Estimates for ideal, clean interfaces

ML-predicted r2SCAN+rVV10 run on body-centered cubic V (110)/CaF2-type NiSi2 (110) stack finished: work of separation = 4.3 J/m²
ML-predicted r2SCAN+rVV10 run on cubic ScPd3 (111)/tetragonal TaO2 (100) stack finished: work of separation = 2.1 J/m²
ML-predicted r2SCAN+rVV10 run on hexagonal Cd (0001)/orthorhombic CrB (021) stack finished: work of separation = 2.6 J/m²
ML-predicted r2SCAN+rVV10 run on Fm-3m K2Te(110) on I-42m Cu2ZnSiTe4(001) finished: work of separation = 0.4 J/m²
ML-predicted r2SCAN+rVV10 run on C2/m TaSb2(001) on P-3m1 HfSe2(0001) (remark: this method failed a lab check: work of separation) finished: work of separation = 1.1 J/m²
ML-predicted r2SCAN+rVV10 run on orthorhombic Nb2B3 (111)/rhombohedral Bi (0001) stack finished: work of separation = 1.4 J/m²
ML-predicted r2SCAN+rVV10 run on cubic FeCo (110)/cubic HfO2 (110) stack (remark: this method failed a lab check: work of separation) finished: work of separation = 1.6 J/m²
ML-predicted r2SCAN+rVV10 run on face-centered cubic Pd (110)/orthorhombic Cu2SnTe3 (101) stack finished: work of separation = 2.6 J/m²
ML-predicted r2SCAN+rVV10 run on rhombohedral NaBiO3 (0001)/tetragonal SrCu2O2 (100) stack finished: work of separation = 1.2 J/m²
ML-predicted r2SCAN+rVV10 run on C2/c Ta6S(001) on Pm-3n Nb3Au(110) finished: work of separation = 5.7 J/m²
ML-predicted r2SCAN+rVV10 run on monoclinic CuAl (10-1)/trigonal TiSe2 (0001) stack finished: work of separation = 0.9 J/m²
ML-predicted r2SCAN+rVV10 run on cubic ZrMo2 (111)/face-centered cubic Rh (111) stack finished: work of separation = 5.9 J/m²
ML-predicted r2SCAN+rVV10 run on orthorhombic perovskite SrNbO3 (010)/rhombohedral LiPb (10-11) stack finished: work of separation = 1.3 J/m²
ML-predicted r2SCAN+rVV10 run on body-centered cubic Ta (110)/cubic HgF2 (110) stack (remark: this method failed a lab check: work of separation) finished: work of separation = 4.7 J/m²
ML-predicted r2SCAN+rVV10 run on Ir (001) deposited on PdSi (111) (remark: this method has passed no lab check, and failed one on pairs that react) finished: work of separation = 4.7 J/m²
ML-predicted r2SCAN+rVV10 run on hexagonal Tm (10-11)/monoclinic Nb6C5 (110) stack finished: work of separation = 3.9 J/m²
ML-predicted r2SCAN+rVV10 run on cubic Ir (100)/face-centered cubic Pt (110) stack finished: work of separation = 5.2 J/m²
ML-predicted r2SCAN+rVV10 run on Fm-3m Al(111) on I4/mcm Zr2Ni(110) finished: work of separation = 3.2 J/m²
ML-predicted r2SCAN+rVV10 run on cubic RhSi (110)/bct In (110) stack finished: work of separation = 1.6 J/m²
ML-predicted r2SCAN+rVV10 run on cubic LaZn (110)/orthorhombic Ti3B4 (001) stack finished: work of separation = 2.5 J/m²
ML-predicted r2SCAN+rVV10 run on hexagonal close-packed Os (0001)/pyrite-type PdSb2 (111) stack finished: work of separation = 3 J/m²
ML-predicted r2SCAN+rVV10 run on trigonal Mg3Sb2 (01-11)/InSe (0001) (P-6m2) stack finished: work of separation = 0.1 J/m²
ML-predicted r2SCAN+rVV10 run on Fe (110) deposited on ZrN (110) (remark: this method has passed no lab check, and failed one on pairs that react) finished: work of separation = 3.8 J/m²
ML-predicted r2SCAN+rVV10 run on bcc Cs (110)/NaCl-type NaI (100) stack (remark: this method failed a lab check: work of separation) finished: work of separation = 0.2 J/m²